Properties predicted by machine learning (not simulated directly):

[ML-r2SCAN+rVV10] Al20.3Zr13.8Mg12O21.6N32.3 glass (remark: a learned potential made the glass): energy of formation = -2.10 eV per atom
[ML-r²SCAN] C2H7IN6 [Pna2_1, orthorhombic], v_N⁰ center, N-rich chemical potentials: energy of formation = 0.71 eV